Machine-learned estimates follow: all values approximate what the named method would give, and none is a calculation or measurement. Some random noise has been added.

The ML-HSE06 functional places the binding energy (separated minus paired, all defects neutral) for interstitial Hf and a single Pt atom replacing Si side by side in HfSiO4 at about 9.7 eV.
ML-HSE06 | a single Fe interstitial and the F_i defect side by side in HfO2 (Pca21) | binding energy (separated minus paired, all defects neutral) | about 4.7 eV
Evaluating the defect-pair binding energy (all species neutral, positive for attraction) for a defect pair in Al2O3 (R-3c) with a single As atom replacing Al next to the Al monovacancy with ML-HSE06 gives about 7.4 eV.
With exchange and correlation described by ML-HSE06, the binding energy (energy released when two neutral defects form a neutral pair) for the C_i defect paired with one Co atom in an interstitial position at nearest-neighbour distance in ZnSe is 3.5 eV.
The predicted association energy (energy released on pairing, with all species neutral) for a single Co interstitial in the first coordination shell of one Bi atom in place of a host Si atom in orthorhombic Si2N2O, using ML-HSE06, is 2.7 eV.
For As occupying one O site immediately neighbouring substitutional Br on the O site in θ-Al2O3 (remark: all defects neutral), the pairwise binding energy at the ML-HSE06 level of theory is 2.43 eV.
Modelling the first-neighbour pair formed by As occupying one S site and an empty S lattice site in bulk 2H-WS2 with ML-HSE06, one finds that the neutral complex binding energy is 0.62 eV.
The ML-HSE06 number for the binding energy (cost of moving the two defects far apart, all species neutral) of the first-neighbour pair formed by one Be atom in place of a host Al atom and one H atom in an interstitial position in LaAlO3 is 5.1 eV.
